Estimates, from a fitted model

Columns: ML-estimated volume per atom [Å³]; ML-estimated formation enthalpy [eV per atom]; ML-estimated bulk modulus [GPa]
LaMgPb | 29.3 -0.59 49.0
BiSBrO3 | 18.04 -1.21 34.4
Rb12Al2As3O12N3 (C2/c) | 20.1 -1.68 33.2
Nd3NbS2O4F2 | 15.89 -3.35 109
Y3P7W | 18.19 -1.05 119
YMn4P12 | 14.37 -0.53 135
N2C6SeF4 | 13.51 -0.40 9.8
CaS2 (calcium disulphide) | 21.5 -1.64 62